Machine-learning estimates:

When rhombohedral MgZrAs2 (space group No. 166) is calculated with ML-r²SCAN, the C12 is 47 GPa.